According to ML-r²SCAN+rVV10, a-Se0.59As0.24Ge0.09Zr0.08 (remark: a learned potential made the glass) has an elastic modulus (E) of 18.0 GPa.